Learned estimates of DFT results for possibly hypothetical materials.

According to ML-r²SCAN+rVV10, monolayer h-BN in contact with Tl(0001) has a work of separation without relaxation of 0.3 J m⁻².
At the ML-r²SCAN+rVV10 level, monolayer GaS in contact with Ti(0001) shows a work of separation without relaxation of 6.0 J m⁻².
At the ML-r²SCAN+rVV10 level, monolayer PtSe2 in contact with VTe2 shows a work of separation without relaxation of 0.3 J m⁻².
According to ML-r²SCAN+rVV10, monolayer α-In2Se3 (tetrahedral In down) in contact with HfN(100) has a work of separation without relaxation of 2.1 J m⁻².
At the ML-r²SCAN+rVV10 level, monolayer ZrSe2 in contact with Rh(110) shows a work of separation without relaxation of 1.8 J m⁻².
According to ML-r²SCAN+rVV10, monolayer α-In2Se3 (tetrahedral In down) in contact with Cu(111) has a work of separation without relaxation of 0.7 J m⁻².
At the ML-r²SCAN+rVV10 level, monolayer HfS2 in contact with NiSi2(111) shows a work of separation without relaxation of 0.5 J m⁻².
According to ML-r²SCAN+rVV10, monolayer ZrS2 in contact with Ta2Se has a work of separation without relaxation of 0.4 J m⁻².
At the ML-r²SCAN+rVV10 level, monolayer PdSe2 on graphite shows a work of separation without relaxation of 0.3 J m⁻².
According to ML-r²SCAN+rVV10, monolayer ZrS2 in contact with Ir(111) has a work of separation without relaxation of 1.7 J m⁻².
According to ML-r²SCAN+rVV10, monolayer ZrNCl in contact with Ag(111) has a work of separation without relaxation of 0.4 J m⁻².
According to ML-r²SCAN+rVV10, monolayer PtTe2 in contact with PdTe2 has a work of separation without relaxation of 0.4 J m⁻².
At the ML-r²SCAN+rVV10 level, monolayer WSi2N4 in contact with Ga(010) shows a work of separation without relaxation of 0.3 J m⁻².
According to ML-r²SCAN+rVV10, monolayer MoSe2 in contact with RhTe2 has a work of separation without relaxation of 0.3 J m⁻².
According to ML-r²SCAN+rVV10, monolayer Bi2Te3 in contact with V(110) has a work of separation without relaxation of 3.9 J m⁻².
At the ML-r²SCAN+rVV10 level, monolayer Sb2Te3 on Ga(010) shows a work of separation without relaxation of 0.8 J m⁻².